Machine-learning estimates, not calculations

With surrogate r²SCAN+rVV10, we obtain for the Ce(111)–V2C(111) (ζ-Fe2N structure) interface (remark: this method has passed no lab check, and failed one on pairs that react) a W_sep of 3.27 J m⁻².
Calculations on cubic KZnF3(100) covered by cubic BaZrO3(100) with surrogate r²SCAN+rVV10 yield a W_sep of 2.14 J m⁻².
With surrogate r²SCAN+rVV10, we obtain for fcc Ag(110) covered by NaCl-type ThGe(100) a W_sep of 1.98 J m⁻².
With surrogate r²SCAN+rVV10, we obtain for hexagonal TaB2(10-11) covered by hexagonal Ta3AlC2(0001) a W_sep of 4.97 J m⁻².
With surrogate r²SCAN+rVV10, we obtain for P63/mcm Y5Ge3(0001) on P63/mmc Ti3SiC2(0001) a W_sep of 3.33 J m⁻².
Calculations on cubic CdSe(100) covered by stannite Cu2CdGeTe4(001) with surrogate r²SCAN+rVV10 yield a W_sep of 1 J m⁻².
With surrogate r²SCAN+rVV10, we obtain for the Rh(001)–VSi-terminated V3Si(001) (A15 structure) interface (remark: this method has passed no lab check, and failed one on pairs that react) a W_sep of 5.82 J m⁻².
With surrogate r²SCAN+rVV10, we obtain for ZrSi2-type HfGe2(010) covered by α-V2C(110) a W_sep of 4.13 J m⁻².